Estimated by a model fitted to DFT

## monoclinic ZrO2 in P21/c, In on Zr's site next to interstitial Mn
estimated HSE06 hybrid DFT results
binding energy (energy cost of separating the pair) for neutral defects: 3.39 eV

## zinc blende SiGe in #216, nearest-neighbor Sc_Ge–Vac_Si pair, alloy in an ordered configuration
estimated HSE06 hybrid DFT results
binding energy (energy cost of separating the pair) for Sc_Ge⁻ + Vac_Si⁺ + h⁺ -> (Sc_Ge-Vac_Si)⁺: 1.51 eV

## monoclinic HfO₂, diffusion of the Ba_Hf-Vac_Hf complex, q = -6
ML-predicted r2SCAN meta-GGA results
migration barrier: 3.22 eV

## 4H-SiC in #186, sulfur replacing silicon neighboring vanadium replacing silicon
estimated HSE06 hybrid DFT results
binding energy (energy cost of separating the pair) for S_Si⁺ + vanadium_Si⁻ -> (S_Si-vanadium_Si)⁰: 0.9 eV

## beta-Si₃N₄, nearest-neighbor Ca_Si–Oᵢ pair
ML-predicted HSE06 hybrid DFT results
binding energy (energy cost of separating the pair) for Ca_Si²⁻ + Oᵢ²⁻ -> (Ca_Si-Oᵢ)⁴⁻: -1.07 eV

## β-Ga2O3 in C2/m, interstitial Li next to interstitial O
surrogate HSE06 hybrid DFT results
binding energy (energy cost of separating the pair) for Liᵢ⁺ + Oᵢ²⁻ -> (Liᵢ-Oᵢ)⁻: 1.68 eV

## zinc blende AlAs, palladium interstitial migration, q = 0
estimated HSE06 hybrid DFT results
migration barrier: 0.43 eV

## bulk 2H-MoS₂, gallium interstitial migration, q = +3
surrogate r2SCAN meta-GGA results
migration barrier: 1.13 eV

## zinc blende ZnSe, indium interstitial migration, q = +3
ML-r2SCAN meta-GGA results
migration barrier: 1.18 eV

## Ge in Fd-3m, I migration by the vacancy mechanism, diamond-cubic, on Ge's site, paired with a vacancy of Ge, charge -2
ML-predicted r2SCAN meta-GGA results
migration barrier: 1.39 eV

## ordered crystalline ZnGaInO₄, vanadium interstitial migration, q = +3
surrogate HSE06 hybrid DFT results
migration barrier: 1.11 eV

## diamond cubic Si in Fd-3m, Al on Si's site next to a vacancy of Si
ML-HSE06 hybrid DFT results
remark: shallow levels aren't counted
donor level (+/0) above E_v: 0.21 eV

## zinc-blende InP in F-43m, B on In's site next to Te on P's site
surrogate HSE06 hybrid DFT results
binding energy (energy cost of separating the pair) for Fermi energy at the conduction band edge: 0.25 eV

## wurtzite GaN, nearest-neighbor Mg_Ga–Coᵢ pair
ML-estimated HSE06 hybrid DFT results
remark: shallow levels aren't counted
donor level (+/0) below E_c: 1.26 eV

## ZB GaAs, nearest-neighbor La_Ga–Vac_As pair
estimated HSE06 hybrid DFT results
binding energy (energy cost of separating the pair) for La_Ga⁰ + Vac_As⁻ -> (La_Ga-Vac_As)⁻: 1.09 eV

## C in #227, nearest-neighbor F_C–Ge_C pair
ML-estimated HSE06 hybrid DFT results
binding energy (energy cost of separating the pair) for Fermi energy at the conduction band edge: 3.34 eV

## alpha-quartz SiO₂, nearest-neighbor P_O–Kᵢ pair
ML-HSE06 hybrid DFT results
binding energy (energy cost of separating the pair) for Fermi energy at the valence band edge: -1.03 eV

## wurtzite AlN, carbon interstitial migration, q = +4
estimated HSE06 hybrid DFT results
migration barrier: 2.04 eV

## zinc blende GaP, diffusion of the Re_Ga-Vac_Ga complex, q = +1
ML-r2SCAN meta-GGA results
migration barrier: 2.6 eV

## sinoite (Si₂N₂O), nearest-neighbor Ga_Si–P_O pair
estimated HSE06 hybrid DFT results
binding energy (energy cost of separating the pair) for Ga_Si⁻ + P_O⁰ -> (Ga_Si-P_O)⁻: 0.18 eV

## theta-Al₂O₃, nearest-neighbor Cd_Al–Si_Al pair
surrogate HSE06 hybrid DFT results
remark: shallow levels aren't counted
donor level (+/0) above E_v: 0.52 eV

## zinc blende CdTe, palladium interstitial migration, q = 0
ML-r2SCAN meta-GGA results
migration barrier: 0.47 eV

## Sc2O3 in Ia-3, vanadium migration by the interstitial mechanism, bixbyite, charge +2
ML-r2SCAN meta-GGA results
migration barrier: 2.09 eV

## rhombohedral AlLaO₃ in #167, nearest-neighbor C_La–Mg_La pair
ML-HSE06 hybrid DFT results
binding energy (energy cost of separating the pair) for C_La⁵⁻ + Mg_La⁻ -> (C_La-Mg_La)⁶⁻: -0.16 eV